These calculated values have been blurred a little, so none is exact

Task: estimate the approximate DFT-HSE06 result for Fe on Ga's site next to a vacancy of N in wurtzite GaN (P63mc).
Answer: transition level ε(0/1-) measured from the VBM 3.06 eV